Li9Ca2Zn9Au9 (space group P4/mmm, tetragonal) by ML-r2SCAN meta-GGA => K_0 65 GPa
NiMoO3 (space group P-1, triclinic) by ML-r2SCAN+U => K_0 192 GPa
NbUO6 (space group Fm-3m, cubic) by ML-r2SCAN meta-GGA => K_0 194 GPa
CoMnN2 (space group R3m, rhombohedral) by ML-r2SCAN meta-GGA => K_0 161 GPa